| Crystal | Space group | Case | Theory | Remark | Result |
|---|---|---|---|---|---|
| Cr₃FeS₆ | P6₃22 | neutral v_Fe defect, under iron-rich conditions | ML-r2SCAN | - | formation energy 1.53 eV |
| CdMgSe (12.5% Cd)/AlAsSb (43.75% Sb) interface, (001) orientation, at the in-plane lattice constant of InP | - | - | ML-HSE06 with spin–orbit coupling | this method failed a lab check | electron barrier from the first layer into the second 0.22 eV |
| Ga₂Sr₃Ca₃ | Cmcm | - | ML-r2SCAN+rVV10 | - | formation energy -0.24 eV per atom |
| SrFrF₃ | Pm3̄m | - | ML-r2SCAN | - | electronic permittivity 2.27 |
| magnesium in aluminum at 900 K | - | - | ML-r2SCAN | - | free energy of segregation to grain boundaries -0.31 eV |
| Zn2Be4SeS5 | P21 | (103) surface | ML-r2SCAN+rVV10 | - | ionization potential 6.55 eV |
| amorphous Si61Ti26Y13 oxynitride with 14% N | - | - | ML-r2SCAN with HSE06's shift | a learned potential made the glass; this method failed a lab check | estimated Tauc gap 3.99 eV |
| hexagonal GaS (0001) on cubic SrTiO₃ (100) | - | - | ML-r2SCAN+rVV10 with HSE06 band edges | - | valence offset (film less substrate) 0.72 eV |
| Ga₂Rh₂Tb | I4/mmm | - | ML-r2SCAN | without LO-TO splitting | highest zone-center phonon frequency 246 cm⁻¹ |
| Re₂SiP₂ | P4̄c2 | As_P defect, at the defect's most favorable μ limit | ML-r2SCAN with HSE06 band edges | further charges may be stable | formation energy with Fermi level in mid gap 0.12 eV |
| R-3 YI3(0001) on I-42m Zr3GeO8(101), fit 2 | - | - | ML-r2SCAN+rVV10 with HSE06 band edges | - | valence offset (film less substrate) 0.26 eV |
| PbGeO₃/AgTaO₃ interface, (001) orientation, at the in-plane lattice constant of SrTiO₃ | - | - | an ML model of a dielectric-dependent hybrid with spin–orbit coupling | this method failed a lab check | electron barrier from the first layer into the second 2.12 eV |
| lead metasilicate | I4/m | temperature: 300 | ML-r2SCAN | - | mean lattice thermal conductivity with one isotope of each element at 300 K by the Boltzmann equation in r2SCAN 1.37 W/(m K) |
| MnSb₂Se₂S₂ | Pnma | - | ML-r2SCAN+D4 | - | bulk modulus 32.0 GPa |
| Sr₀.₅Pb₀.₅ZrO₃/PbZrO₃ interface, (001) orientation, at the in-plane lattice constant of PrScO₃ | - | - | an ML model of a dielectric-dependent hybrid with spin–orbit coupling | this method failed a lab check | hole barrier from the first layer into the second 0.10 eV |
| tin | I4₁/amd | dilute Hf impurity | ML-r2SCAN | - | heat of solution from its element 0.70 eV |
| Zr₂MgBaN₄ | Cmcm | - | ML-HSE06 | - | estimated band gap 1.51 eV |
| AuCa gate electrode on ZrO₂ | - | - | ML-r2SCAN | a learned potential made the glass; this method failed a lab check | effective work function 3.57 eV |
| film of cubic RuAl (110) on cubic CoGa (111) | - | - | ML-r2SCAN+rVV10 | this method failed a lab check | work of separation 4.26 J/m² |
| RuAl(110) on Al-ended Ti3AlC2(0001) (312 MAX structure) | - | - | ML-r2SCAN+rVV10 | this method failed a lab check | work of separation 3.97 J/m² |
| Ga₂MgSnCa₂O₈ | P2₁/m | (121̄) surface plane | ML-r2SCAN | - | ionization potential 6.08 eV |
| Y2Ni2Ge3 | Cmcm | - | ML-r2SCAN | - | plasma frequency 2.50 eV |
| a-CaTiNiW (atomic ratio Ca:Ti:Ni:W = 74:17:6:3) | - | - | ML-r2SCAN | a learned potential made the glass | density 2.14 g/cm³ |
| Ti13W4C14 | P63/m | (21-30) surface | ML-r2SCAN | - | adsorption energy of O by r2SCAN -2.70 eV |